* KMgAl₃P₄ in P3m1: ML-PBEsol estimated energy band gap 1.32 eV
* Sc6IrAl in P4/mmm: ML-r2SCAN estimated energy band gap 0.00 eV
* Sc2GaCoPd3Pt in I4/m: ML-r2SCAN estimated energy band gap 0.00 eV
* Gd₄GeCl₆ in Pbam: ML-r2SCAN+rVV10 estimated energy band gap 0.00 eV